Estimates from a network trained on simulations for possibly hypothetical materials (not first-principles results).

Crystal & Space group & Case & Theory & Remark & Acceptor level (0/-) above E$_{v}$ [eV] \\
\hline
SnAlNiS$_{4}$ & No. 82 & missing nickel atom & ML-r2SCAN with HSE06 band edges & further charges may be stable & 0.65 \\
AlZn$_{2}$CuS$_{4}$ & No. 121 & lithium at the zinc position & ML-HSE & further charges may be stable & 0.32 \\